We used a machine-learned model to estimate what the named method would give for every value below; these are not calculations or measurements. Some random noise has been added.

We report the ML-r2SCAN+rVV10 interfacial work of separation (both surfaces relaxed, impurity retained by the one that binds it more strongly) for the Y (0001)/polar orthorhombic hafnia-structured HfO₂ (210) junction incorporating 8.8e14 atoms/cm² of N (remark: this method failed a lab check: a work of adhesion's change between two substrates) as 2.23 J m⁻².
Entry for the La (111)/Hf-terminated HfB₂ (0001) boundary decorated with C at a dose of 1.0e15 cm^-2 (remark: not checked against measurements): ML-r²SCAN relaxed work of separation = 3.83 J m⁻².
The ML-r²SCAN work of adhesion (energy per area to part the interface into relaxed surfaces, leaving the impurity where the energy is lower) for W (110) bonded to PtSi (111) with 6.8e14 S atoms per square centimetre in between (remark: not checked against measurements) is 0.8 J m⁻².
If ML-r2SCAN+rVV10 is used for Hf-terminated HfB₂ (0001) covered first with Cr at an areal density of 5.2 nm^-2 and then with CuAu (101) (remark: this method has passed no lab check, and failed one on pairs that react), the resulting work of separation is 3.52 J m⁻².
